These calculated values have been blurred a little, so none is exact

Within approximate HSE06, In replacing a Hf atom paired with In replacing a Hf atom in monoclinic HfO2 is found to have a binding energy (positive if they attract) (between neutral defects) of 1.38 eV.